Rough figures, taken from calculations and perturbed at random.

The approximate dielectric-dependent hybrid + SOC data give the band offset CBM(second layer) − CBM(first layer) for β-Al0.75In0.25GaO3/β-AlGaO3 on β-AlGaO3(010) as 0.73 eV.
With exchange and correlation described by approximate HSE06 + SOC, the band offset CBM(second layer) − CBM(first layer) for a Ge/Si0.46875Ge0.53125 heterostructure (substrate: Ge(110)) is -0.11 eV.
[approximate HSE06 + SOC] The band offset CBM(second layer) − CBM(first layer) for a ZnTe/Hg0.625Mg0.375Se heterostructure (substrate: ZnTe(001)) is about -1.37 eV.
According to approximate HSE06 + SOC, the band offset CBM(second layer) − CBM(first layer) for an InAs/AlAs0.5Sb0.5 heterostructure (substrate: GaSb(001)) equals about 0.9 eV.
We consider an Al0.125Ga0.875Sb/GaAs0.25Sb0.75 heterostructure (substrate: GaSb(001)), for which the approximate HSE06 + SOC band offset CBM(second layer) − CBM(first layer) is about -0.4 eV.
The short answer is that the approximate HSE06 + SOC band offset CBM(second layer) − CBM(first layer) for a Zn0.8125Cd0.1875Se/Hg0.0625Mg0.9375S heterostructure (substrate: GaAs(001)) is 0.35 eV.
With approximate HSE06 + SOC, the band offset CBM(second layer) − CBM(first layer) for an AlN/Al0.5Ga0.5N heterostructure (substrate: Al0.5Ga0.5N(10−10)) is about -0.84 eV.
The approximate dielectric-dependent hybrid + SOC value of the band offset CBM(second layer) − CBM(first layer) for a SrSnO3/Ca0.5Pb0.5SnO3 heterostructure (substrate: SrSnO3(001)) (remark: this method failed a lab check: barrier for electrons) is about 0.3 eV.
Note that the approximate HSE06 + SOC band offset CBM(second layer) − CBM(first layer) for an AlAs/In0.8125Al0.1875P heterostructure (substrate: GaAs(110)) is about 0.08 eV.
We consider KTaO3/BiAl0.25Sc0.75O3 on KTaO3(001) (remark: this method failed a lab check: barrier for electrons), for which the approximate dielectric-dependent hybrid + SOC band offset CBM(second layer) − CBM(first layer) is about 0.79 eV.
